Surrogate-model predictions for materials that may not exist (not simulated directly).

Within ML-r2SCAN+U, LiCo(AsO₄)F in P-1 is found to have a separation between the lowest conduction band and the next one of the same spin of 0.0 eV.
Within ML-r2SCAN+rVV10, CoAl₂Se₄ in R32 is found to have a separation between the lowest conduction band and the next one of the same spin of 0.1 eV.
C8H14CuN4O6 in P21 was studied in ML-r2SCAN+rVV10, where its separation between the lowest conduction band and the next one of the same spin equals 0.0 eV.
Ba₄Fe₃CoTeS₂O₂₀ in P1 was studied in ML-r2SCAN+U, where its separation between the lowest conduction band and the next one of the same spin equals 0.1 eV.
Sc₂UO₆ in P321 was studied in ML-DFT-r2SCAN, where its separation between the lowest conduction band and the next one of the same spin equals 0.0 eV.
Co₂TaF₆ in P2₁/c was studied in ML-r2SCAN+U, where its separation between the lowest conduction band and the next one of the same spin equals 0.0 eV.
Within ML-r2SCAN+U+rVV10, FeBrF₆ in P2₁ is found to have a separation between the lowest conduction band and the next one of the same spin of 0.0 eV.
Ba₃CuTi₂O₈ in P-3m1 was studied in ML-r2SCAN+U, where its separation between the lowest conduction band and the next one of the same spin equals 2.6 eV.
Within ML-r2SCAN+U, Tl₂NiF₆ in P2₁/c is found to have a separation between the lowest conduction band and the next one of the same spin of 0.1 eV.
Ag2V3(P2O7)2 in P-1 was studied in ML-r2SCAN+U, where its separation between the lowest conduction band and the next one of the same spin equals 0.9 eV.
KAlCrF₆ in Imma was studied in ML-r2SCAN+U, where its separation between the lowest conduction band and the next one of the same spin equals 0.6 eV.
SrMnF₅ in P2₁2₁2₁ was studied in ML-r2SCAN+U, where its separation between the lowest conduction band and the next one of the same spin equals 0.0 eV.